| formula | symmetry | functional | shear modulus G [GPa] |
|---|---|---|---|
| C16H26N2S2 | P-1 | ML-r²SCAN+rVV10 | 4.9 |